Machine-learning estimates, not calculations

Within ML-predicted HSE06, In on B's site next to interstitial Co in cubic BN (remark: shallow levels aren't counted) is found to have a transition level for +2/+1 relative to the VBM of 1.83 eV.

Within surrogate HSE06, Ti at a site normally held by Si adjacent to substitutional Fe on the Si site in 4H-SiC (P63mc) (remark: shallow levels aren't counted) is found to have a thermodynamic +1/0 level above the valence band of 0.28 eV.

Hf on Si's site next to Se on N's site in Si2N2O (Cmc21) was studied in ML-HSE06 (remark: shallow levels aren't counted), where its energy of the +1/-1 transition above the valence band top equals 4.57 eV.

Within ML-HSE06, fluorine substituting for sulfur paired with a rhenium atom occupying a molybdenum site in molybdenite (MoS2) (P63/mmc) (remark: shallow levels aren't counted) is found to have a +1/0 ionization level above the VBM of 0.53 eV.

Within estimated HSE06, the first-neighbour pair formed by Ba substituting for Zn and N at a site normally held by O in wurtzite ZnO (remark: shallow levels aren't counted) is found to have an energy of the +4/+3 transition above the valence band top of 0.12 eV.

Within ML-predicted HSE06, the nearest-neighbour pair of a single Ag atom replacing Al and the V_O defect in α-Al2O3 (remark: shallow levels aren't counted) is found to have a -1/-2 thermodynamic level (from VBM) of 4.74 eV.

The Fe_Ga-Y_Ga complex in wurtzite GaN was studied in ML-HSE06 (remark: shallow levels aren't counted), where its 0/-1 ionization level above the VBM equals 2.7 eV.

Cd on Si's site next to interstitial F in α-quartz SiO2 (P3221) was studied in surrogate HSE06 (remark: shallow levels aren't counted), where its transition level above valence band (-1/-2) equals 3.45 eV.

Within estimated HSE06, the Nb_Si-O_i pair in beta-Si3N4 (remark: shallow levels aren't counted) is found to have a transition level above valence band (-2/-3) of 5.18 eV.

Within ML-HSE06, a complex of boron replacing a tin atom and a Sc_Sn substitution in rutile SnO2 (P42/mnm) (remark: shallow levels aren't counted) is found to have a transition level for -1/-2 relative to the VBM of 1.69 eV.

Within surrogate HSE06, the nearest-neighbour pair of Lu at a site normally held by Be and the Mo_Be substitutional defect in wurtzite BeO (P63mc) (remark: shallow levels aren't counted) is found to have a +3/+2 ionization level above the VBM of 3.14 eV.

Within ML-HSE06, a complex of Ge at a site normally held by Hf and Ge at a site normally held by Hf at nearest-neighbour separation in HfZrO4 (Pc) (an ordered alloy) (remark: shallow levels aren't counted) is found to have a position of the -2/-4 level above the VBM of 4.52 eV.

Within ML-predicted HSE06, a nearest-neighbor pair of zinc in place of one cerium atom and a calcium atom occupying a cerium site in cubic CeO2 (remark: shallow levels aren't counted) is found to have a ε(0/-1) − E_V of 1 eV.

Interstitial Cr beside Nb replacing a W atom in 2H-WS2 was studied in ML-predicted HSE06 (remark: shallow levels aren't counted), where its transition level above valence band (+1/0) equals 1.15 eV.

The Ge_C-Zn_C pair in diamond (C) was studied in ML-HSE06 (remark: shallow levels aren't counted), where its transition level above valence band (0/-1) equals 3.87 eV.

Within ML-predicted HSE06, a nearest-neighbor pair of a C atom occupying a Zr site and C in place of one O atom in zircon-type ZrSiO4 (remark: shallow levels aren't counted) is found to have a E(+4/+2) − E_VBM of 2.38 eV.